Within ML-r²SCAN+rVV10 with HSE06 band edges, a Ba-for-Sr substitution in In₂SrSe₄ (Fddd) (growth conditions giving the lowest defect formation energy) (remark: further charges may be stable) is found to have a defect formation energy at mid-gap of 0.04 eV.

Within ML-r²SCAN, SrZnTi₂O₆ (R-3) is found to have an average lattice thermal conductivity κ_L at 300 K without isotope scattering (Boltzmann transport equation, r2SCAN) of 4.1 W m-1 K-1.

Si₀.₆₂Mg₀.₂₇Sc₀.₁₁O₁.₄₃₆N₀.₁₆ glass was studied in ML-r²SCAN (remark: a learned potential made the glass), where its predicted bandgap energy with band tails included equals 3.69 eV.

Within ML-r²SCAN, the (11-20) surface of Zr2Co3Al (P63/mmc) is found to have a work function Φ of 4.04 eV.